Ac8Sb3NO4 [R-3m] by ML-r²SCAN+rVV10 => ε″ (interband, 1.5 eV) 2.7